Rough figures, taken from calculations and perturbed at random

When Fe on Ga's site next to P on N's site in wurtzite GaN is calculated with approximate HSE06, the transition level above valence band (0/-1) is 2.42 eV.
We ran approximate HSE06 on the Mg_In-N_O complex in bixbyite In2O3 (remark: the host may rearrange around Mg_In–N_O(+4)) and found that its binding energy (positive if they attract) (Mg_In(0) + N_O(+4) → Mg_In–N_O(+4)) is 2.34 eV.